Approximate values from a learned model for materials that may not exist.

a crystalline MoZrC$_2$ gate on amorphous Al$_2$O$_3$, interfacial oxygen 4.5 nm⁻² was studied in ML-r2SCAN (remark: a learned potential made the glass), where its unrelaxed W$_{sep}$ equals 2.52 J m-2.
a crystalline NbPt gate on amorphous ZrO$_2$ was studied in ML-r2SCAN (remark: a learned potential made the glass), where its unrelaxed W$_{sep}$ equals 3.64 J m-2.